Crystal; Symmetry; Method; Elastic constant C12 [GPa]
triclinic Sr3ScSi4OsN11; #2; ML-r2SCAN; 85
CrTiNbO6; P42nm; ML-r²SCAN+U and HSE06; 200
tetragonal PaNi3GeAs; #123; ML-r2SCAN; 104
tetragonal La3YGe7Rh5; #99; ML-r2SCAN; 79
RbGa3(SeO3)2F6; P63mc; ML-r2SCAN; 44
Zr4PbSb7; Pm; ML-r2SCAN; 61
AgV3(AuO4)6; P-4m2; ML-r2SCAN; 48
tetragonal Mn20Al15Ni2Ru3; #123; ML-r2SCAN; 66
tetragonal Ba8CuAs5; #82; ML-r²SCAN+rVV10; 13
cubic Zr6IrAs2; #204; ML-r2SCAN; 97
cubic MgPd6Pt; #225; ML-r2SCAN; 159
tetragonal ScCd15; #123; ML-r2SCAN; 47